Machine-learning estimates, not calculations

formula, system, method, binding energy of the -4 complex [eV]
monoclinic HfO2, B atom occupying a Hf site paired with Ti on the Hf site, estimated HSE06, -0.3